{"compound": "Ti8Sb16Te76 glass", "method": "ML-r2SCAN with HSE06's shift", "remark": "a learned potential made the glass; this method failed a lab check", "predicted Tauc gap energy ET [eV]": 0.63}
{"compound": "amorphous Si26Ge20Sb16Se38", "method": "ML-r2SCAN with HSE06's shift", "remark": "a learned potential made the glass; this method failed a lab check", "predicted Tauc gap energy ET [eV]": 0.93}
{"compound": "Ag25Ti8As45Sb22 glass", "method": "ML-r2SCAN with HSE06's shift", "remark": "a learned potential made the glass; this method failed a lab check", "predicted Tauc gap energy ET [eV]": 0.65}
{"compound": "(HfO2)0.723(Al2O3)0.205(TiO2)0.072 glass", "method": "ML-r2SCAN with HSE06's shift", "remark": "a learned potential made the glass; this method failed a lab check", "predicted Tauc gap energy ET [eV]": 4.46}